According to ML-HSE06, ZnAlAsS (P-4) has an energy of formation of -0.76 eV/atom.
According to ML-r2SCAN+rVV10, Sn₃PSO₄F₃ (#2) has an energy of formation of -2.00 eV/atom.